Machine-learning estimates, not calculations

diamond cubic Si (Fd-3m), Pd on Si's site next to interstitial N
functional: estimated HSE
remark: shallow levels aren't counted
acceptor level (0/-1) below Ec: 0.39 eV

2H-WS₂ (P6₃/mmc), vacancy–calcium complex (Va_S–Ca_W)
functional: ML-estimated HSE
binding energy of the complex for neutral defects (> 0 is attractive): 1.37 eV

GaN, tantalum–aluminum complex (Ta_Ga–Al_Ga)
functional: surrogate HSE
binding energy of the complex for Al_Ga[0] + Ta_Ga[0] → (Al_Ga-Ta_Ga)[0] (> 0 is attractive): 0.03 eV

corundum (Al₂O₃), fluorine–lithium complex (Fᵢ–Li_Al)
functional: ML-estimated HSE
binding energy of the complex for Li_Al[-2] + Fᵢ[-1] → (Li_Al-Fᵢ)[-3] (> 0 is attractive): -0.47 eV

cubic BAs (F4̄3m), chlorine–rhenium complex (Clᵢ–Re_B)
functional: ML-HSE
remark: shallow levels aren't counted
donor level (+1/0) above Ev: 1.11 eV

HfSiO₄ (I4₁/amd), yttrium–tungsten complex (Y_Si–W_Hf)
functional: surrogate HSE
remark: shallow levels aren't counted
triple acceptor level (-2/-3) below Ec: 0.7 eV

AlAs, nitrogen–magnesium complex (N_As–Mg_Al)
functional: surrogate HSE
binding energy of the complex for neutral defects (> 0 is attractive): 0.71 eV

zinc-blende SiC, lithium–hydrogen complex (Liᵢ–Hᵢ)
functional: surrogate HSE
binding energy of the complex for Hᵢ[-1] + Liᵢ[+1] → (Hᵢ-Liᵢ)[0] (> 0 is attractive): 0.98 eV

molybdenite (MoS₂) (P6₃/mmc), phosphorus–sodium complex (P_S–Na_Mo)
functional: estimated HSE
binding energy of the complex for Fermi level at the valence band maximum (> 0 is attractive): 1.22 eV

zircon-type ZrSiO₄, vacancy-mediated sulfur diffusion on the oxygen sublattice, 2+ charge state
functional: ML-estimated HSE
migration barrier: 2.34 eV

bixbyite In₂O₃, vacancy–sulfur complex (Va_In–S_O)
functional: ML-estimated HSE
binding energy of the complex for S_O[+2] + Va_In[0] → (S_O-Va_In)[+2] (> 0 is attractive): 4.68 eV

YF3 (Pnma), Pt migration by the interstitial mechanism, orthorhombic, charge +2
functional: estimated r²SCAN
migration barrier: 1.84 eV

ZnO, carbon–iron complex (Cᵢ–Fe_Zn)
functional: surrogate HSE
binding energy of the complex for neutral defects (> 0 is attractive): 0.73 eV

MgO, vacancy–beryllium complex (Va_Mg–Be_Mg)
functional: estimated HSE
binding energy of the complex for Be_Mg[0] + Va_Mg[-2] → (Be_Mg-Va_Mg)[-2] (> 0 is attractive): 0.46 eV

monoclinic HfO2 (P21/c), Fe on Hf's site next to Si on Hf's site
functional: ML-HSE
remark: shallow levels aren't counted
double acceptor level (-1/-2) above Ev: 3.28 eV

zinc-blende BN, vacancy-mediated calcium diffusion on the boron sublattice, 4- charge state
functional: ML-r²SCAN
migration barrier: 3.48 eV